Rough figures, taken from calculations and perturbed at random

Within approximate HSE06, the (Hf$_\text{Al}$–Y$_\text{Al}$) defect complex in α-aluminum oxide (R$\bar{3}$c) (remark: some electrons of Hf_Al–Y_Al(-3) may be the host's own; some electrons of Hf_Al(-2) may be the host's own) is found to have a pair binding energy for Hf$_\text{Al}^{2-}$ + Y$_\text{Al}^{0}$ + e⁻ -> (Hf$_\text{Al}$-Y$_\text{Al}$)$^{3-}$ (> 0 is attractive) of 1.3 eV.

The (F$_\text{N}$–F$_\text{N}$) defect complex in gallium(III) nitride was studied in approximate HSE06, where its pair binding energy for E$_{F}$ at midgap (> 0 is attractive) equals -1.06 eV.

Mg on Hf's site next to Zr on Hf's site in HfO2 (Pca21) was studied in approximate HSE06 (remark: the host may rearrange around Mg_Hf(0)), where its pair binding energy for Mg$_\text{Hf}^{0}$ + Zr$_\text{Hf}^{0}$ -> (Mg$_\text{Hf}$-Zr$_\text{Hf}$)$^{0}$ (> 0 is attractive) equals 0.69 eV.

Within approximate HSE06, the (Ge$_\text{Si}$–P$_\text{Si}$) defect complex in alpha-quartz silicon dioxide (P3$_{2}$21) is found to have a pair binding energy for neutral defects (> 0 is attractive) of 1.04 eV.

Within approximate HSE06, the (Ga$_\text{Al}$–Ga$_\text{Al}$) defect complex in aluminum nitride is found to have a pair binding energy for neutral defects (> 0 is attractive) of 0.11 eV.

Within approximate HSE06, the (Fe$_\text{Ga}$–S$_\text{O}$) defect complex in monoclinic gallium(III) oxide (remark: Fe_Ga–S_O(+6) may not be converged; the host may rearrange around Fe_Ga–S_O(+6); S_O(+4) may not be converged; the host may rearrange around S_O(+4)) is found to have a pair binding energy for Fe$_\text{Ga}^{+}$ + S$_\text{O}^{4+}$ + h⁺ -> (Fe$_\text{Ga}$-S$_\text{O}$)$^{6+}$ (> 0 is attractive) of 0.16 eV.